Estimates for ideal, clean interfaces

At the estimated r2SCAN+rVV10 level, YNi2(100) on a LiCl(100) substrate (remark: this method failed a lab check: work of separation) shows a work of separation of 0.6 J/m².
According to estimated r2SCAN+rVV10, MnPS3(001) on an AlN(0001)B substrate has a work of separation of 0.92 J/m².
At the estimated r2SCAN+rVV10 level, Co2AlSi2(0001) on a CaSO4(001) substrate (remark: this method failed a lab check: work of separation) shows a work of separation of 0.33 J/m².
At the estimated r2SCAN+rVV10 level, I-42d ZnSnP2(100) on Pm-3m RbGeI3(100) shows a work of separation of 0.63 J/m².
At the estimated r2SCAN+rVV10 level, P63/mmc AuSn(10-11) on F-43m InAs(100) (remark: this method failed a lab check: work of separation) shows a work of separation of 1.2 J/m².
According to estimated r2SCAN+rVV10, PbI2(0001) on a Te4O9(0001) substrate has a work of separation of 0.22 J/m².
At the estimated r2SCAN+rVV10 level, PtCoO2(0001) on a TaSb2(20-1) substrate shows a work of separation of 3.96 J/m².
At the estimated r2SCAN+rVV10 level, LuMg(100) on a NiSi(001) substrate shows a work of separation of 3.74 J/m².
According to estimated r2SCAN+rVV10, Cs2TeCl6(110) on a ScF3(110) substrate has a work of separation of 0.3 J/m².
At the estimated r2SCAN+rVV10 level, Tl(0001)/Al2O3(11−20) (corundum type) (remark: this method failed a lab check: a work of adhesion's change between two substrates) shows a work of separation of 0.53 J/m².
At the estimated r2SCAN+rVV10 level, V2AlC(0001) on a FeCo(110) substrate shows a work of separation of 5.44 J/m².
At the estimated r2SCAN+rVV10 level, Fm-3m Ir(110) on Pnnm PtGe2(010) shows a work of separation of 3.63 J/m².
At the estimated r2SCAN+rVV10 level, VH2(111) on a HoAs(100) substrate shows a work of separation of 1.29 J/m².
According to estimated r2SCAN+rVV10, MgTe2(100) on a ferroelectric orthorhombic ZrO2(100) substrate has a work of separation of 0.79 J/m².
At the estimated r2SCAN+rVV10 level, TmTl(111) on a Sb2TeSe2(0001) substrate (remark: this method failed a lab check: work of separation) shows a work of separation of 1.76 J/m².
At the estimated r2SCAN+rVV10 level, ZrSi2(001) on an In2S3(001) substrate (remark: this method failed a lab check: work of separation) shows a work of separation of 0.91 J/m².